Machine-learning estimates, not calculations

1. P-6m2 WC(11-20) on Pm-3m LaZn(110): estimated r2SCAN+rVV10 work per unit area to separate the interface into two free surfaces 3.17 J/m^2
2. film of orthorhombic LaRh(010) on hexagonal Mg(10-10): estimated r2SCAN+rVV10 work per unit area to separate the interface into two free surfaces 1.33 J/m^2
3. film of cubic ZrRh3(110) on hexagonal Ti2GaN(0001): estimated r2SCAN+rVV10 work per unit area to separate the interface into two free surfaces 5.42 J/m^2
4. Fm-3m MgO(100) on Pm-3m ScF3(100): estimated r2SCAN+rVV10 work per unit area to separate the interface into two free surfaces 0.39 J/m^2
5. film of cubic Au(110) on hexagonal Ru(10-11): estimated r2SCAN+rVV10 work per unit area to separate the interface into two free surfaces 3.25 J/m^2
6. P42/mnm TaO2(101) on Fddd TiSi2(001): estimated r2SCAN+rVV10 work per unit area to separate the interface into two free surfaces 2.67 J/m^2
7. film of tetragonal Ta5Ge3(110) on cubic Co(111): estimated r2SCAN+rVV10 work per unit area to separate the interface into two free surfaces 4.16 J/m^2
8. film of tetragonal Sn(110) on cubic Ta(111): estimated r2SCAN+rVV10 work per unit area to separate the interface into two free surfaces 3.42 J/m^2
9. film of hexagonal Tc(10-10) on hexagonal Zr5Al3C(10-10): estimated r2SCAN+rVV10 work per unit area to separate the interface into two free surfaces 4.29 J/m^2
10. Cmcm ScGe2(021) on C2/c MgGeO3(110): estimated r2SCAN+rVV10 (remark: this method failed a lab check: work of separation) work per unit area to separate the interface into two free surfaces 0.97 J/m^2
11. I41/amd TiO2(112) on Fm-3m NaCl(110): estimated r2SCAN+rVV10 work per unit area to separate the interface into two free surfaces 0.32 J/m^2
12. film of hexagonal MoTe2(0001) on rhombohedral NiCl2(0001): estimated r2SCAN+rVV10 work per unit area to separate the interface into two free surfaces 0.28 J/m^2
13. film of hexagonal NbSi2(10-10) on tetragonal ZrAl3(001): estimated r2SCAN+rVV10 work per unit area to separate the interface into two free surfaces 2.88 J/m^2
14. film of rhombohedral SrSn2As2(0001) on orthorhombic BaZnF4(110): estimated r2SCAN+rVV10 (remark: this method failed a lab check: work of separation) work per unit area to separate the interface into two free surfaces 0.32 J/m^2
15. Pm-3n Nb3Sn(110) on P63/mmc Ti2AlC(0001): estimated r2SCAN+rVV10 work per unit area to separate the interface into two free surfaces 4.03 J/m^2
16. R-3m HgIn(10-14) on P4/nmm TmOI(001): estimated r2SCAN+rVV10 (remark: this method failed a lab check: work of separation) work per unit area to separate the interface into two free surfaces 0.42 J/m^2